This document contains no calculations or measurements, only machine-learned estimates of what each named method would give. Some random noise has been added.

Based on ML-estimated r2SCAN+rVV10, the relaxed film-substrate work of separation for W(110) in contact with SrO-terminated SrTiO3(001) across an interface containing O at a coverage of 0.89 ML (remark: this method failed a lab check: a work of adhesion's change between two substrates) is estimated at 1.00 J/m².
Modelling a vacancy decorated with three As and one N on adjacent substitutional sites in Si-I with ML-estimated HSE06, one finds that the cluster binding energy (isolated neutral vacancy and dopants minus the neutral cluster) is about 7.6 eV.
According to ML-estimated HSE06, the attachment energy (one extra neutral interstitial joining a neutral cluster, positive if bound) for Zn at an interstitial site bound to a vacant site bordered by three Si in substitutional positions in Ge (germanium) equals 4.6 eV.
As for vanadium on Si's site next to interstitial F in zinc-blende SiGe (F-43m, an ordered alloy), the binding energy of the complex (neutral defects, energy released on pairing) with ML-estimated HSE06 comes out at 2.3 eV.
Checked the ML-estimated HSE06 binding energy of the complex (neutral pair from neutral constituents, energy cost of separating the pair) for Re_Zr–Bi_O in monoclinic zirconium oxide and got about 2.0 eV.
Note on Ga replacing Si paired with Cu replacing Si (GaSi–CuSi) in hafnium orthosilicate (No. 141): binding energy (positive if they attract) (between neutral defects) with ML-estimated HSE06 is 0.19 eV.
In ML-estimated r2SCAN, the segregation energy (energy change on moving the dopant from inside the semiconductor to its most stable interface site) associated with interstitial F at the Nb2Se3/Si(110) interface (remark: an idealized interface) is -1.3 eV.
